Wherever a method is named below, the value is a machine-learned estimate of what it would give, not a calculation or measurement. Some random noise has been added.

Using ML-estimated DFT-HSE06, we find that the binding energy (positive if they attract) (between neutral defects) for Ga on La's site next to interstitial Cl in hexagonal La2O3 (P-3m1) is 1.2 eV.
What does ML-estimated DFT-HSE06 give for the complex binding energy (energy cost of separating the pair) for neutral defects of the complex formed by substitutional bismuth on the arsenic site and substitutional chlorine on the arsenic site (Bi_As–Cl_As) in cubic GaAs? 0.2 eV.
The value we adopt for the ML-estimated DFT-HSE06 association energy (neutral pair from neutral constituents, > 0 is attractive) of a Ti monovacancy paired with Br at the O position in rutile titanium dioxide is about 5.5 eV.
The ML-estimated DFT-HSE06 data give the binding energy for neutral defects (isolated defects minus complex) for H on O's site next to interstitial Nb in monoclinic ZrO2 (P21/c) as 1.6 eV.
The ML-estimated DFT-HSE06 value of the binding energy (positive if they attract) (between neutral defects) for a P-on-O substitution complexed with a Sc-on-N substitution in Si2N2O (Cmc2_1, no. 36) is about 2.41 eV.
ML-estimated DFT-HSE06 | Ga on Ca's site next to interstitial Hf in CaF2 (Fm-3m) | binding energy E_b for neutral pair from neutral constituents (> 0 is attractive) | about 2.1 eV
Note that the ML-estimated DFT-HSE06 binding energy (positive means attraction) for neutral defects for a vacancy of O next to Ni on N's site in Si2N2O (Cmc21) is about 2.5 eV.
Note that the ML-estimated DFT-HSE06 binding energy (positive if they attract) (between neutral defects) for H on O's site next to interstitial S in theta-Al2O3 (C2/m) is about 4.38 eV.
The ML-estimated DFT-HSE06 number for the binding energy Eb for neutral defects (positive = bound) of a complex of a Zr dopant on a La site and an As dopant on an O site (ZrLa–AsO) in rhombohedral perovskite lanthanum aluminium oxide is 4.2 eV.
Our ML-estimated DFT-HSE06 estimate of the binding energy (positive if they attract) (between neutral defects) for Au_Ca–O_F in fluorite CaF2 is 2.63 eV.
Evaluating the binding energy (drop in energy from two distant neutral defects to one neutral pair) for 1L WSe2 containing the Zr-on-W substitution and Bi on the Se sublattice as nearest neighbours with ML-estimated DFT-HSE06 gives 0.42 eV.
Question: For Sb on O's site next to interstitial B in cubic Sc2O3 (Ia-3), what is the binding energy (positive if they attract) (between neutral defects) in ML-estimated DFT-HSE06? Answer: 2.5 eV.
With ML-estimated DFT-HSE06, the pair binding energy (> 0 is attractive) for neutral defects for a vacancy of As next to interstitial O in cubic BAs (F-43m) is 4.5 eV.
For the Nb$_\text{Ti}$-Cu$_\text{i}$ complex in rutile titanium dioxide (P4$_2$/mnm, #136), we find the ML-estimated DFT-HSE06 pairing energy (energy released on pairing) for neutral pair from neutral constituents to be 0.51 eV.
If ML-estimated DFT-HSE06 is used for the complex formed by an arsenic substitutional on zirconium and a silicon-site vacancy in zircon (ZrSiO4), the resulting binding energy Eb (energy cost of separating the pair) for neutral defects is 5.4 eV.
Next is the Na$_\text{i}$-N$_\text{O}$ associate in α-SnO (P4/nmm, no. 129), where ML-estimated DFT-HSE06 puts the association energy (positive if bound) for neutral pair from neutral constituents at 1.3 eV.
At the ML-estimated DFT-HSE06 level, the pair binding energy (energy of the isolated neutral defects minus that of the neutral pair) for Nb at a site normally held by Mo directly beside an extra Na atom on the monolayer in 1L MoS2 is 1.7 eV.
As for W substituting for Al paired with Mo in an interstitial position (W$_\text{Al}$–Mo$_\text{i}$) in theta-Al$_{2}$O$_{3}$, the binding energy for neutral defects (isolated defects minus complex) with ML-estimated DFT-HSE06 comes out at about 2.47 eV.
